# Learned estimates of DFT results for materials that may not exist

ML-r2SCAN run on NbNi₉Sn₂ (space group P4/mmm) finished: spin-orbit-corrected cohesive energy E_coh = 4.7 eV atom⁻¹
ML-r2SCAN run on Li27Ce2Al12TlRu2 (space group C2/m) finished: spin-orbit-corrected cohesive energy E_coh = 2.6 eV atom⁻¹
ML-r2SCAN run on ReTeS (space group F4̄3m) finished: spin-orbit-corrected cohesive energy E_coh = 4.5 eV atom⁻¹
ML-r2SCAN+rVV10 run on Lu3In20SnSe8 (space group R3m) finished: spin-orbit-corrected cohesive energy E_coh = 3.3 eV atom⁻¹
ML-r2SCAN+rVV10 run on ZrHSI (space group R3m) finished: spin-orbit-corrected cohesive energy E_coh = 4.3 eV atom⁻¹
ML-r2SCAN run on ZnAu₂F₈ (space group P4/mcc) finished: spin-orbit-corrected cohesive energy E_coh = 3.0 eV atom⁻¹
ML-r2SCAN run on Y₄CrPd₃AuO₁₃ (space group C2/m) finished: spin-orbit-corrected cohesive energy E_coh = 5.6 eV atom⁻¹
ML-r2SCAN run on Sr2Rh4SnSb3 (space group P4/mmm) finished: spin-orbit-corrected cohesive energy E_coh = 4.3 eV atom⁻¹
ML-r2SCAN run on Ta₂Ru₂Re (space group R3̄m) finished: spin-orbit-corrected cohesive energy E_coh = 7.2 eV atom⁻¹
ML-r2SCAN run on In4FePt (space group C2/c) finished: spin-orbit-corrected cohesive energy E_coh = 3.2 eV atom⁻¹
ML-r2SCAN run on In₂CuSi₃Ni₂₇Pd₅ (space group Pbam) finished: spin-orbit-corrected cohesive energy E_coh = 4.5 eV atom⁻¹
ML-r2SCAN run on ScLaAu₂ (space group P4/mmm) finished: spin-orbit-corrected cohesive energy E_coh = 4.7 eV atom⁻¹
ML-r2SCAN run on WNi₁₂Ta₃ (space group P4/mmm) finished: spin-orbit-corrected cohesive energy E_coh = 5.5 eV atom⁻¹
ML-r2SCAN run on Cu5Cr2O10 (space group P-1) finished: spin-orbit-corrected cohesive energy E_coh = 4.4 eV atom⁻¹
ML-r2SCAN+rVV10 run on AsSe₃ (space group R3̄m) finished: spin-orbit-corrected cohesive energy E_coh = 2.5 eV atom⁻¹
ML-r2SCAN run on Hf₂Mg₁₆Sn₄BiRu₂O₉ (space group P4/mmm) finished: spin-orbit-corrected cohesive energy E_coh = 4.3 eV atom⁻¹
ML-r2SCAN+rVV10 run on Cs₅AgBi₂ (space group R3̄m) finished: spin-orbit-corrected cohesive energy E_coh = 1.9 eV atom⁻¹
ML-r2SCAN run on ZrTiMn2 (space group P4/mmm) finished: spin-orbit-corrected cohesive energy E_coh = 4.3 eV atom⁻¹
ML-r2SCAN run on Si2Rh3Pb2 (space group C2/m) finished: spin-orbit-corrected cohesive energy E_coh = 4.5 eV atom⁻¹
ML-r2SCAN run on Hf₄CoAl₃ (space group I4/mmm) finished: spin-orbit-corrected cohesive energy E_coh = 5.3 eV atom⁻¹
ML-r2SCAN run on Hf₅Zr₂Pd₁₀Au₃ (space group P3̄m1) finished: spin-orbit-corrected cohesive energy E_coh = 5.5 eV atom⁻¹
ML-r2SCAN+rVV10 run on C₇H₈Cl₂Pt (space group C2/c) finished: spin-orbit-corrected cohesive energy E_coh = 4.7 eV atom⁻¹
ML-r2SCAN+rVV10 run on MnH₃C₇O₃ (space group C222) finished: spin-orbit-corrected cohesive energy E_coh = 5.6 eV atom⁻¹
ML-r2SCAN+rVV10 run on YPb₂S₄ (space group R3̄m) finished: spin-orbit-corrected cohesive energy E_coh = 4.0 eV atom⁻¹